A fitted model's guesses for real and hypothetical materials

- LaHfSbO6 (space group P312, no. 149), temperature: 300: ML-r2SCAN mean lattice thermal conductivity with one isotope of each element at 300 K by the Boltzmann equation in r2SCAN 6.1 W/(m K)